Source of all values: a machine-learned model estimating the named method's output, not calculations or measurements. Some random noise has been added.

For HfO2 on Si (001) with Te on a host lattice site at the interface (remark: an idealized interface; a learned potential made the glass), the ML-r²SCAN segregation energy (dopant energy at the best interface site minus that inside the semiconductor) is -0.84 eV.
We report the ML-r²SCAN segregation energy for interstitial O at the Gd3Si5/SiGe (110) interface (remark: an idealized interface) as -3.1 eV.
This section concerns an interstitial Cu atom in the interfacial region of Hf5Si3/Ge (110) (remark: an idealized interface), whose interfacial segregation energy in ML-r²SCAN is -1.5 eV.
Our ML-r²SCAN estimate of the segregation energy for an extra Hf atom between lattice sites at the buried interface of BaGe6-covered Si (110) (remark: an idealized interface) is -1.5 eV.
ML-r²SCAN predicts the interface segregation energy (lowest-energy interface site minus semiconductor bulk site) for an interface between Ca5Si3 (relaxed from COD 1525743) and Ge (001) containing the Na_i defect (remark: an idealized interface) to be about -1.0 eV.
